ML estimates for known or invented materials (not calculations).

With ML-r2SCAN+rVV10 with HSE06 band edges, we obtain for Cmcm YGe3(010) on Fm-3m K2O(111) (remark: this method failed a lab check) an E_c − E_F at the interface of 1.88 eV. Calculations on the (100) surface of MnRu2Be [Fm-3m] with ML-r2SCAN meta-GGA yield a work function Φ of 4.23 eV. Calculations on monolayer PbI2 on Ca2N with ML-r2SCAN+rVV10 with HSE06 band edges (remark: this method failed a lab check) yield an E_c − E_F at the interface of 0.85 eV. Calculations on cubic cadmium selenide (110) on a lithium bromide (100) substrate with ML-r2SCAN+rVV10 with HSE06 band edges yield a hole barrier from CdSe into LiBr of 1.30 eV.